Estimated by a model fitted to DFT

Formula & Symmetry & System & Method & Remark & Result \\
\hline
monoclinic HfO2 & P21/c & first-neighbour pair formed by interstitial N and an extra N atom between lattice sites & estimated HSE06 & - & energy released by the reaction N_i(-1) + N_i(-1) → N_i–N_i(-2) 0.64 eV \\
silicon & - & Al on Si's site next to Pd on Si's site & ML-predicted HSE06 & - & binding energy (positive if they attract) (between neutral defects) 1.27 eV \\
alpha-Al2O3 & R-3c & 1NN complex of Si at a site normally held by Al with Si on the Al sublattice & ML-HSE06 & shallow levels aren't counted & transition level above valence band (+2/0) 6.29 eV \\
β-Ga2O3 & C2/m & Ge on Ga's site next to I on O's site & ML-HSE06 & - & binding energy (positive if they attract) (Fermi level at mid-gap) -0.67 eV \\
4H-SiC & - & N_Si substitution beside Mg replacing a C atom & ML-HSE06 & - & binding energy (positive if they attract) (Fermi level at the conduction band's bottom) 1.91 eV \\